Estimates for ideal, clean interfaces

formula  functional  remark  work of separation [J/m²]
Fddd TiSi2(111) on P6/mmm YB2(11-20)  estimated r2SCAN+rVV10  -  2.95
CaAg(010) (Cmcm)/TeO2(100) (P4_12_12) stack  estimated r2SCAN+rVV10  this method failed a lab check: work of separation  2.71
P42/mnm RuO2(100) on P-1 CaGe2O5(100)  estimated r2SCAN+rVV10  this method failed a lab check: work of separation  1.21
Pm-3m HoHg(110) on Pnma Sr3GeO(100)  estimated r2SCAN+rVV10  this method failed a lab check: work of separation  1.28
Fm-3m Rb2O(111) on I222 Ag2BaSnS4(100)  estimated r2SCAN+rVV10  -  0.34
rhombohedral oxyfluoride-type YOF(0001)–Ru(0001) interface  estimated r2SCAN+rVV10  this method failed a lab check: a work of adhesion's change between two substrates  0.65
P3112 V6C5(0001) on R-3c Ga2O3(0001)  estimated r2SCAN+rVV10  this method failed a lab check: work of separation  1.73
P-6m2 NbN(10-10) on I4/mmm In(001)  estimated r2SCAN+rVV10  -  1.33